zinc metatitanate (ZnTiO₃) [R3̄], substitutional N on the O site by ML-r2SCAN with HSE06 band edges (remark: further charges may be stable) -> (+1/0) donor level above the valence band 1.6 eV
amorphous TeO₂-SrO (molar ratio 66:34) by ML-r2SCAN+rVV10 (remark: a learned potential made the glass) -> formation energy relative to the pure elements -1.8 eV/atom
Sr₂SnBi₂ [Immm] by ML-DFT-r2SCAN -> enthalpy of formation -0.7 eV/atom
amorphous Zr51Ni46Hf3 oxide by ML-DFT-r2SCAN (remark: a learned potential made the glass) -> low-frequency dielectric constant 20
SrPt₄Si₄ [I422] by ML-DFT-r2SCAN -> bulk elastic modulus 144 GPa
R3m MoS2(0001) on I-42d AgInSe2(110) by ML-r2SCAN+rVV10 with HSE06 band edges -> valence band step from AgInSe₂ to MoS₂ 0.2 eV
amorphous HfO₂-TiO₂-Nb₂O₅ (molar ratio 56.8:33.9:9.3) by ML-r2SCAN+rVV10 (remark: a learned potential made the glass) -> modulus of elasticity 128 GPa
1L MoSSe (Se side down)/Pb(100) by ML-r2SCAN+rVV10 -> W_ad (unrelaxed) 0.4 J m⁻²
CuB2O4 [P42/mbc] by ML-r2SCAN+U, with HSE06's ε∞ -> low-frequency dielectric constant 7
SrTiO₃/Bi₀.₅Y₀.₅ScO₃ (substrate: LaGaO₃(001)) by an ML model of a dielectric-dependent hybrid + spin-orbit coupling (remark: this method failed a lab check) -> conduction band step from SrTiO₃ to Y₀.₅Bi₀.₅ScO₃ 1.5 eV
TaNbInC [P-6m2] by ML-DFT-r2SCAN -> estimated band gap 0.0 eV
Sr₂CdB₆O₁₂ [R3̄], (0001) facet, from the bulk band edges by ML-DFT-HSE06 -> ionization potential 6.8 eV
amorphous Ge₆₁As₂₀Se₁₉ by ML-r2SCAN+rVV10 (remark: a learned potential made the glass) -> modulus of elasticity 53 GPa
β-In₀.₂₅Al₀.₇₅GaO₃/β-Ga₁.₅Al₀.₅O₃ (substrate: β-In₀.₂₅Ga₁.₇₅O₃(010)) by an ML model of a dielectric-dependent hybrid + spin-orbit coupling (remark: this method failed a lab check) -> conduction band step from β-Al₀.₇₅In₀.₂₅GaO₃ to β-Al₀.₅Ga₁.₅O₃ -0.1 eV
monolayer ZrS2 on Cd(0001) by ML-r2SCAN+rVV10 with HSE06 band edges (remark: this method failed a lab check) -> n-type SBH 0.3 eV
Al(001) on Mg₂SiO₄(100) by ML-r2SCAN+rVV10 (remark: this method failed a lab check) -> interfacial cleavage energy 0.9 J m⁻²